Learned estimates of DFT results for materials that may not exist (not calculations).

ML-r²SCAN predicts that amorphous Se59Y30Ti11 oxynitride with 27% N (remark: a learned potential made the glass) has a predicted E_g including tail states of 2.2 eV.
ML-HSE06 gives amorphous Sb14Ge10Ga5Se48S23 (remark: a learned potential made the glass) a predicted gap without tail states of 2.1 eV.
ML-HSE06 gives amorphous Ge56Al44 oxide (remark: a learned potential made the glass) a predicted E_g including tail states of 4.7 eV.
ML-HSE06 gives Si0.48Mg0.42Ti0.1O0.944N0.424 glass (remark: a learned potential made the glass) a predicted E_g including tail states of 3.5 eV.
ML-r²SCAN predicts that 38.9Ta2O5·61.1SrO glass (remark: a learned potential made the glass) has a predicted E_g including tail states of 4.0 eV.
ML-HSE06 gives Si65As35 glass (remark: a learned potential made the glass) a predicted gap without tail states of 2.0 eV.
ML-r2SCAN+D3 gives amorphous Sb41Ge20Si5Se34 (remark: a learned potential made the glass) a predicted gap without tail states of 1.1 eV.
ML-HSE06 predicts that Ge43Sb15Se42 glass (remark: a learned potential made the glass) has a predicted gap without tail states of 1.5 eV.